Learned estimates of DFT results for real and hypothetical materials (not simulated directly):

With ML-r²SCAN, we obtain for orthorhombic Sr2NiHfS5 (No. 36) a hole density of states mass of 2.20 m_e. With ML-r²SCAN, we obtain for tetragonal Sc11SnSe3O14 (No. 127) a hole density of states mass of 3.51 m_e. Calculations on Ni2O(SO4) (I-4m2) with ML-r²SCAN yield a hole density of states mass of 6.0 m_e. With ML-r2SCAN+U, we obtain for tetragonal SrGaCrO4 (No. 91) a hole density of states mass of 12.6 m_e. With ML-r²SCAN, we obtain for tetragonal ScHf2TaO8 (No. 119) a hole density of states mass of 4.2 m_e. Calculations on monoclinic LiAc(GeN2)2 (No. 11) with ML-r²SCAN yield a hole density of states mass of 2.31 m_e. With ML-r²SCAN, we obtain for orthorhombic K3AlMo3O12 (No. 73) a hole density of states mass of 12.1 m_e. Calculations on trigonal KLiPdF6 (No. 149) with ML-r²SCAN yield a hole density of states mass of 19.8 m_e. With ML-r²SCAN, we obtain for rhombohedral Rb2Ca(SeO3)2 (No. 166) a hole density of states mass of 13.4 m_e. Calculations on orthorhombic LiP4Se4I (No. 64) with ML-r2SCAN+rVV10 yield a hole density of states mass of 2.28 m_e. With ML-r2SCAN+U, we obtain for monoclinic Ho2CoPtO6 (No. 14) a hole density of states mass of 3.13 m_e. With ML-r2SCAN+U, we obtain for monoclinic Ce4MnBeO8 (No. 12) a hole density of states mass of 19.5 m_e. With ML-r2SCAN+U, we obtain for rhombohedral SrMn2(PO4)2 (No. 148) a hole density of states mass of 13.5 m_e. Calculations on triclinic C20H24ScN14O4 (No. 2) with ML-r2SCAN+rVV10 yield a hole density of states mass of 9.7 m_e. Calculations on tetragonal SrRu(BO3)2 (No. 83) with ML-r²SCAN yield a hole density of states mass of 9.5 m_e. With ML-r²SCAN, we obtain for RbAl12SbTeO26 (P-31c) a hole density of states mass of 6.7 m_e. With ML-r2SCAN+U+rVV10, we obtain for trigonal SbVBr6 (No. 163) a hole density of states mass of 5.1 m_e. With ML-r2SCAN+U, we obtain for orthorhombic InMg2VF8 (No. 65) a hole density of states mass of 8.9 m_e. With ML-r2SCAN+rVV10, we obtain for K3Np2MnTl3Se6S6 (C2/m) a hole density of states mass of 3.04 m_e. Calculations on AuCoF7 (P21/c) with ML-r2SCAN+U yield a hole density of states mass of 13.9 m_e. With ML-r2SCAN+rVV10, we obtain for monoclinic Mg2GeS3 (No. 6) a hole density of states mass of 1.43 m_e. With ML-r2SCAN+rVV10, we obtain for monoclinic C16H17FO2Pt (No. 9) a hole density of states mass of 12.8 m_e. With ML-r²SCAN, we obtain for cubic NdSc(BH4)6 (No. 202) a hole density of states mass of 4.4 m_e. Calculations on monoclinic Ca2Ag2IrO6 (No. 12) with ML-r²SCAN yield a hole density of states mass of 3.66 m_e. Calculations on monoclinic Ba2Al2Se6 (No. 14) with ML-r2SCAN+rVV10 yield a hole density of states mass of 3.52 m_e. Calculations on Ge2SSe (R-3m) with ML-r²SCAN yield a hole density of states mass of 0.304 m_e. Calculations on trigonal Rh3SF7 (No. 156) with ML-r2SCAN+rVV10 yield a hole density of states mass of 10.9 m_e. With ML-r2SCAN+rVV10, we obtain for monoclinic caesium hexachlorotantalate (No. 15) a hole density of states mass of 9.7 m_e. With ML-r2SCAN+U, we obtain for NaAcCr2O8 (I-4m2) a hole density of states mass of 8.2 m_e. Calculations on Sr3Mn4H28I6N12 (R-3m) with ML-r2SCAN+rVV10 yield a hole density of states mass of 9.6 m_e. With ML-r2SCAN+rVV10, we obtain for monoclinic CsYP2S6 (No. 4) a hole density of states mass of 4.8 m_e. With ML-r²SCAN, we obtain for tetragonal RaCu2O4 (No. 88) a hole density of states mass of 13.8 m_e.